crystal & symmetry & system & functional & remark & result \\
\hline
CaGe0.5Zr0.5O3/PbTiO3 heterostructure on a (001) KTaO3 substrate & - & - & an ML model of a dielectric-dependent hybrid with spin–orbit coupling & this method failed a lab check & conduction band lineup (second layer measured from the first layer) -2.4 eV \\
AsHf4N5 & No. 71 & - & ML-r2SCAN meta-GGA & - & plasma energy 3.8 eV \\
amorphous C63Si37 at 2.236 g/cm³ & - & - & ML-r2SCAN meta-GGA & a learned potential made the glass & static relative permittivity 12 \\
PrTh & R-3m & - & ML-r2SCAN meta-GGA & - & bulk modulus B0 40 GPa \\
Ag2ScSbO5 & No. 2 & - & ML-r2SCAN+rVV10 & - & G-modulus 34 GPa \\
manganese boride (Mn5B6) & No. 65 & - & ML-r2SCAN, quasi-harmonic to first order & - & r2SCAN-calculated average linear thermal expansivity at T = 300 K 7 10⁻⁶/K \\
largely disordered BaLa–a-HfO2 interface & - & - & ML-r2SCAN meta-GGA & a learned potential made the glass & unrelaxed work of adhesion 3.0 J/m^2 \\
hexagonal Ti(0001) on a tetragonal Ga2AsP(100) [zincblende (110)] substrate & - & - & ML-r2SCAN+rVV10 with HSE06 band edges & this method failed a lab check & n-type Schottky barrier 0.8 eV \\
LuAlCO & No. 186 & - & ML-PBE0 & - & predicted band-gap energy 3.0 eV \\
titanium nitride (Ti2N) & No. 162 & - & ML-DFT (PBEsol) & - & intrinsic resistivity at 300 K 34 uOhm cm \\
La2O3(0001) with a Ni(111) overlayer & - & - & ML-r2SCAN+rVV10 with HSE06 band edges & - & n-type Schottky barrier 2.1 eV \\
yttrium thallium bismuth oxide (Y9Tl5Bi10O36) & No. 12 & - & ML-r2SCAN meta-GGA & - & heat of formation -2.1 eV atom⁻¹ \\
orthorhombic Cr3C2(101) on top of cubic MnO(100) & - & - & ML-r2SCAN+rVV10 & this method failed a lab check & interfacial work of separation 2.6 J/m^2 \\
HfGeSe4 & No. 47 & - & ML-DD-r2SCANH with spin-orbit coupling & - & predicted band-gap energy 0.7 eV \\
strontium vanadate fluorapatite (Sr5V3O12F) & - & (10-10) face, from the bulk band edges & ML-HSE06 hybrid DFT & - & ionization energy 7.5 eV \\
Pm-3m TbZn(110) on R-3m NaScO2(10-14) & - & - & ML-r2SCAN+rVV10 with HSE06 band edges & this method failed a lab check; 4f levels left out & n-type Schottky barrier 1.3 eV \\